Properties predicted by machine learning for real and hypothetical materials (not calculations):

With ML-r²SCAN, we obtain for a stack with a mixed oxide of calcium (75%) and lithium (25%) between amorphous SiO2 and amorphous HfO2 (remark: a learned potential made the glass; this method failed a lab check; the HfO2 is largely crystalline) a threshold voltage shift of -0.874 V.

With ML-r²SCAN, we obtain for amorphous SiO2/HfO2 with an oxide layer of 75% Yb and 25% Nb (remark: a learned potential made the glass; this method failed a lab check; the HfO2 is largely crystalline) a threshold voltage shift of -0.135 V.

Calculations on a stack with a mixed oxide of magnesium (75%) and gadolinium (25%) between amorphous SiO2 and amorphous HfO2 with ML-r²SCAN (remark: a learned potential made the glass; this method failed a lab check; the HfO2 is largely crystalline) yield a threshold voltage shift of -0.375 V.

Calculations on an amorphous SiO2/HfO2 stack with a layer of strontium oxide with ML-r²SCAN (remark: a learned potential made the glass; this method failed a lab check; the HfO2 is largely crystalline) yield a threshold voltage shift of -1.148 V.

Calculations on amorphous SiO2/HfO2 with an oxide layer of 75% Pb and 25% Th with ML-r²SCAN (remark: a learned potential made the glass; this method failed a lab check; the HfO2 is largely crystalline) yield a threshold voltage shift of -0.741 V.

Calculations on a stack with a mixed oxide of tantalum (75%) and tungsten (25%) between amorphous SiO2 and amorphous HfO2 with ML-r²SCAN (remark: a learned potential made the glass; this method failed a lab check; the HfO2 is largely crystalline) yield a threshold voltage shift of -0.226 V.

With ML-r²SCAN, we obtain for a stack with a mixed oxide of yttrium (50%) and thorium (50%) between amorphous SiO2 and amorphous HfO2 (remark: a learned potential made the glass; this method failed a lab check; the HfO2 is largely crystalline) a threshold voltage shift of -0.377 V.

Calculations on a stack with a mixed oxide of tantalum (75%) and cesium (25%) between amorphous SiO2 and amorphous HfO2 with ML-r²SCAN (remark: a learned potential made the glass; this method failed a lab check; the HfO2 is largely crystalline) yield a threshold voltage shift of -0.804 V.

With ML-r²SCAN, we obtain for a stack with a mixed oxide of cesium (75%) and gallium (25%) between amorphous SiO2 and amorphous HfO2 (remark: a learned potential made the glass; this method failed a lab check; the HfO2 is largely crystalline) a threshold voltage shift of -1.750 V.

Calculations on a stack with a mixed oxide of calcium (50%) and molybdenum (50%) between amorphous SiO2 and amorphous HfO2 with ML-r²SCAN (remark: a learned potential made the glass; this method failed a lab check; the HfO2 is largely crystalline) yield a threshold voltage shift of -0.518 V.

Calculations on a stack with a mixed oxide of gadolinium (75%) and magnesium (25%) between amorphous SiO2 and amorphous HfO2 with ML-r²SCAN (remark: a learned potential made the glass; this method failed a lab check; the HfO2 is largely crystalline) yield a threshold voltage shift of -0.439 V.

Calculations on amorphous SiO2/HfO2 with an oxide layer of 75% Ac and 25% Nd with ML-r²SCAN (remark: a learned potential made the glass; this method failed a lab check; the HfO2 is largely crystalline) yield a threshold voltage shift of -0.595 V.

With ML-r²SCAN, we obtain for a stack with a mixed oxide of tantalum (50%) and scandium (50%) between amorphous SiO2 and amorphous HfO2 (remark: a learned potential made the glass; this method failed a lab check; the HfO2 is largely crystalline) a threshold voltage shift of -0.095 V.

With ML-r²SCAN, we obtain for a stack with a mixed oxide of neodymium (50%) and dysprosium (50%) between amorphous SiO2 and amorphous HfO2 (remark: a learned potential made the glass; this method failed a lab check; the HfO2 is largely crystalline) a threshold voltage shift of -0.494 V.

With ML-r²SCAN, we obtain for a stack with a mixed oxide of tantalum (50%) and yttrium (50%) between amorphous SiO2 and amorphous HfO2 (remark: a learned potential made the glass; this method failed a lab check; the HfO2 is largely crystalline) a threshold voltage shift of -0.194 V.

With ML-r²SCAN, we obtain for a stack with a mixed oxide of tantalum (75%) and neodymium (25%) between amorphous SiO2 and amorphous HfO2 (remark: a learned potential made the glass; this method failed a lab check; the HfO2 is largely crystalline) a threshold voltage shift of -0.223 V.

Calculations on a stack with a mixed oxide of gadolinium (50%) and sodium (50%) between amorphous SiO2 and amorphous HfO2 with ML-r²SCAN (remark: a learned potential made the glass; this method failed a lab check; the HfO2 is largely crystalline) yield a threshold voltage shift of -1.101 V.

With ML-r²SCAN, we obtain for a stack with a mixed oxide of polonium (50%) and thorium (50%) between amorphous SiO2 and amorphous HfO2 (remark: a learned potential made the glass; this method failed a lab check; the HfO2 is largely crystalline) a threshold voltage shift of -0.785 V.

With ML-r²SCAN, we obtain for a stack with a mixed oxide of holmium (75%) and tantalum (25%) between amorphous SiO2 and amorphous HfO2 (remark: a learned potential made the glass; this method failed a lab check; the HfO2 is largely crystalline) a threshold voltage shift of -0.235 V.

With ML-r²SCAN, we obtain for amorphous SiO2/HfO2 with an oxide layer of 75% Po and 25% B (remark: a learned potential made the glass; this method failed a lab check; the HfO2 is largely crystalline) a threshold voltage shift of -0.895 V.

Calculations on a stack with a mixed oxide of tungsten (75%) and yttrium (25%) between amorphous SiO2 and amorphous HfO2 with ML-r²SCAN (remark: a learned potential made the glass; this method failed a lab check; the HfO2 is largely crystalline) yield a threshold voltage shift of -0.220 V.

Calculations on a stack with a mixed oxide of beryllium (75%) and titanium (25%) between amorphous SiO2 and amorphous HfO2 with ML-r²SCAN (remark: a learned potential made the glass; this method failed a lab check; the HfO2 is largely crystalline) yield a threshold voltage shift of 0.117 V.

With ML-r²SCAN, we obtain for a stack with a mixed oxide of cesium (75%) and yttrium (25%) between amorphous SiO2 and amorphous HfO2 (remark: a learned potential made the glass; this method failed a lab check; the HfO2 is largely crystalline) a threshold voltage shift of -1.790 V.

With ML-r²SCAN, we obtain for a stack with a mixed oxide of tin (75%) and indium (25%) between amorphous SiO2 and amorphous HfO2 (remark: a learned potential made the glass; this method failed a lab check; the HfO2 is largely crystalline) a threshold voltage shift of -0.043 V.